Machine-learning estimates, not calculations

hexagonal Ni3N (0001) on cubic LuRh2 (111); estimated r²SCAN+rVV10; work of separation 4.31 J/m²
Hf (0001) on rock salt-structured TaC (110); estimated r²SCAN+rVV10 (remark: this method has passed no lab check, and failed one on pairs that react); work of separation 5.19 J/m²
P4/nmm LaCuOS(102) on F-43m AlAs(100); estimated r²SCAN+rVV10; work of separation 1.31 J/m²
cubic NaBr (110) on skutterudite IrAs3 (110); estimated r²SCAN+rVV10; work of separation 0.69 J/m²
hexagonal YCu5 (10-10) on trigonal MgI2 (0001); estimated r²SCAN+rVV10 (remark: this method failed a lab check: work of separation); work of separation 0.31 J/m²
cubic NaCl (100) on cubic CoAl2O4 (100); estimated r²SCAN+rVV10; work of separation 0.89 J/m²
γ′-Cu3Al (001) on loellingite FeAs2 (010); estimated r²SCAN+rVV10 (remark: this method failed a lab check: work of separation); work of separation 1.87 J/m²
cubic SrTiO3 (100) on monoclinic Sc2Si2O7 (110); estimated r²SCAN+rVV10; work of separation 1.33 J/m²
cubic TiIr3 (100) on orthorhombic Sr2In2O5 (100); estimated r²SCAN+rVV10 (remark: this method failed a lab check: work of separation); work of separation 2.97 J/m²
Cd (0001) on cubic perovskite-structured KMgF3 (110); estimated r²SCAN+rVV10 (remark: this method failed a lab check: a work of adhesion's change between two substrates); work of separation 0.36 J/m²
Ta(110) on MgB-ended MgB2(10−14) (aluminium diboride structure); estimated r²SCAN+rVV10 (remark: this method has passed no lab check, and failed one on pairs that react); work of separation 3.4 J/m²
Fm-3m NdTe(100) on P63/mmc NiSb(10-11); estimated r²SCAN+rVV10; work of separation 1.79 J/m²
Pm-3m K3OI(110) on Fd-3m La2Zr2O7(110); estimated r²SCAN+rVV10; work of separation 0.64 J/m²
hexagonal Be (0001) on perovskite CaSnO3 (001); estimated r²SCAN+rVV10 (remark: this method failed a lab check: work of separation); work of separation 2.91 J/m²
Fe(110) on PbO(001) (litharge structure); estimated r²SCAN+rVV10 (remark: this method failed a lab check: a work of adhesion's change between two substrates); work of separation 1.08 J/m²
monoclinic MoO2 (100) on body-centered tetragonal In (101); estimated r²SCAN+rVV10; work of separation 0.88 J/m²
fcc Co (111) on orthorhombic LaRh (010); estimated r²SCAN+rVV10; work of separation 2.55 J/m²
orthorhombic Co2Si (101) on hexagonal Y5Ge3 (0001); estimated r²SCAN+rVV10; work of separation 3.15 J/m²
bcc Li (110) on cubic NaF (100); estimated r²SCAN+rVV10 (remark: this method failed a lab check: work of separation); work of separation 0.51 J/m²
P6/mmm YGa2(0001) on Cmcm Fe3Al2Si4(001); estimated r²SCAN+rVV10; work of separation 2.92 J/m²
L12 ThRh3 (100) on tetragonal WSi2 (001); estimated r²SCAN+rVV10; work of separation 5.56 J/m²
bcc Mo (100) on fcc Pd (100); estimated r²SCAN+rVV10; work of separation 4.91 J/m²
cubic LaMg (110) on monoclinic Al2O3 (100); estimated r²SCAN+rVV10 (remark: this method failed a lab check: work of separation); work of separation 0.8 J/m²
Pt3Sn (111) on HfO2 (110) (polar orthorhombic hafnia type); estimated r²SCAN+rVV10 (remark: this method failed a lab check: a work of adhesion's change between two substrates); work of separation 1.5 J/m²
bcc Cr (100) on cubic Laves phase YPt2 (111); estimated r²SCAN+rVV10; work of separation 3.5 J/m²
orthorhombic TiGe2 (010) on cubic Ti2C (100); estimated r²SCAN+rVV10; work of separation 2.4 J/m²
Cu (001) on matlockite-structured BiOCl (001); estimated r²SCAN+rVV10 (remark: this method failed a lab check: a work of adhesion's change between two substrates); work of separation 0.56 J/m²
cubic SrPd2 (111) on face-centered cubic Ag (110); estimated r²SCAN+rVV10; work of separation 1.8 J/m²
tetragonal CoPt (100) on orthorhombic SrCaSi (001); estimated r²SCAN+rVV10 (remark: this method failed a lab check: work of separation); work of separation 2.96 J/m²
Cr (110) on wurtzite-structured BeO (10−10); estimated r²SCAN+rVV10 (remark: this method failed a lab check: a work of adhesion's change between two substrates); work of separation 1.4 J/m²
hexagonal NdGa2 (0001) on SiO2 (101) [P4_12_12]; estimated r²SCAN+rVV10 (remark: this method failed a lab check: work of separation); work of separation 2.78 J/m²
Cmcm CrB(010) on P21/c Co2Al9(001); estimated r²SCAN+rVV10; work of separation 4.77 J/m²